Formula & Symmetry & System & Theory & Remark & Result \\
\hline
triclinic Ra₂Nb₂O₇ & P1̄ & - & ML-r2SCAN & without LO-TO splitting & top zone-centre optical mode 877 cm⁻¹ \\
film of amorphous Ga₀.₈Zr₀.₂O₁.₆ on Ge₇Sn & - & - & ML-r²SCAN with hybrid band edges & a learned potential made the glass; this method failed a lab check & ΔE_c (Ga₀.₈Zr₀.₂O₁.₆ relative to Ge₇Sn) 1.3 eV \\
rhombohedral Ir & R3̄m & Mn in dilute solid solution & ML-r²SCAN+rVV10 & - & E_sol relative to the pure solute element -0.7 eV \\
monoclinic MgAl₄ZnTe₂Se₆ & Pc & (011) facet & ML-r2SCAN & - & ionization potential 5.9 eV \\
Ca3UN4 & I4/mmm & - & ML-HSE06 with spin-orbit coupling where it matters, over all directions & - & electron effective mass m* 6 m0 \\
a-Ga₂₇Si₃₃N₄₀ (density 2.292 g/cm³) & - & - & ML-r²SCAN+rVV10 & a learned potential made the glass & E 151 GPa \\
Sb(0001) on Pd2Si(11−21) (Fe2P structure) & - & - & ML-r²SCAN+rVV10 & this method failed a lab check & work of separation 1.2 J m⁻² \\
orthorhombic Ba₃CaSi₂ & Ibam & B incorporated on the Si sublattice, at the allowed chemical potentials that minimize its formation energy & ML-r²SCAN with HSE06 band edges & further charges may be stable & E_form (E_F at midgap) 2.4 eV \\
amorphous Ti56Zr37Si7 & - & - & ML-r2SCAN & a learned potential made the glass & density ρ 5.4 g/cm³ \\
tetragonal MgZnSnTe₄ & I4̄ & at a temperature of 300 K & ML-r²SCAN+rVV10 & - & κ_L (isotopically pure) 4 W/m·K \\
Y₃TaO₇(110) (C222₁) with an InSe(0001) (P6₃/mmc) overlayer & - & - & ML-r²SCAN+rVV10 & this method failed a lab check & work of separation 0.4 J m⁻² \\
orthorhombic Pr₄TmPb₃Ge & Cmc2₁ & - & ML-r2SCAN & - & rigidity modulus 32 GPa \\
junction between Ga₀.₆₂₅In₀.₃₇₅N and In₀.₂₅Al₀.₁₂₅Ga₀.₆₂₅N grown on ZnO(101̄0) & - & - & ML-HSE06 with spin–orbit coupling & this method failed a lab check & barrier height for electrons going from In₀.₃₇₅Ga₀.₆₂₅N to In₀.₂₅Al₀.₁₂₅Ga₀.₆₂₅N 0.4 eV \\
monoclinic Te₅As₁₂S₅ & P2₁ & - & ML-HSE06 & - & predicted E_g 1.4 eV \\
hexagonal Dy₃GdN₄ & P6₃/mmc & (0001) facet & ML-r2SCAN & - & surface energy per unit area 1.2 J m⁻² \\
CoMn & Cmme & (110) surface & ML-r2SCAN & - & electron work function 4.1 eV \\